Estimates, from a fitted model

For each compound: ML-estimated bulk modulus [GPa]; ML-estimated highest phonon frequency [cm⁻¹]; ML-estimated thermal conductivity [W m⁻¹ K⁻¹]; ML-estimated Young's modulus [GPa]; ML-estimated shear modulus [GPa]
TmAs0.95V0.05O4 146, 910, 7.7, 157, 60
orthorhombic Na4V2O7 (P212121) 42.7, 910, 2.21, 59, 23
Fe2.4Ga0.6O 168, 500, 9.7, 191, 71
Co1.96Rh1.04O4 188, 640, 5.9, 151, 55
Ba2YCu2.91Ni0.09O6.85 110, 590, 5.0, 158, 62
ScAs2 85, 260, 12.4, 139, 55
ZnPbN2 126, 600, 17.0, 139, 55
Bi0.9Ca0.1MnO3 110, 610, 1.93, 145, 59
Cr2GeO4 (Fddd) 131, 730, 3.60, 177, 72
Na4Si 17.8, 250, 1.24, 20.8, 9
Nb3Ge0.045Sn0.855 162, 210, 10.3, 119, 42
Mg6TiO8 140, 670, 5.5, 259, 100
Mn2.43Fe0.47Ca0.12Al0.495Sc1.485Si3O12 157, 1000, 3.13, 185, 75
Al2Rh2I 72, 390, 19.9, 97, 37
BaNiSi2O6 82, 1100, 2.77, 112, 44
Ni(AlH4)2 34.2, 2000, 9.8, 66, 26
Pr3Ru5O12 171, 650, 3.84, 172, 65
SrZrCl6 16.3, 340, 1.08, 22.6, 9
CsSrI3 12.9, 130, 0.56, 15.5, 6.2
BiS 40.1, 250, 0.94, 45.4, 18
Zn3WN4 154, 880, 10.8, 166, 64
Dy2SrFe0.6B1.4O7 143, 1200, 2.57, 153, 60
La2Cd15.98Fe1.02 61, 170, 14.7, 68, 24
HfAl2O5 182, 890, 7.4, 261, 100
Fe2B3 246, 900, 34.3, 359, 150
Sr3Zn3Te2S12 38.5, 400, 0.90, 51, 20
Y3Tm6Si12Mo9Pd 136, 430, 5.6, 196, 77
Cs2Cd3Se4 22.7, 210, 0.65, 29.3, 11
Na1.002Ga1.024Si1.379Ge0.6O6 120, 1100, 3.62, 167, 67
monoclinic Sc2Se29 (Cm) 17.7, 310, 0.90, 24.6, 9
MgZr2C 100, 550, 23.4, 149, 60
B2Te2S6O21 24.0, 1400, 1.83, 38.3, 16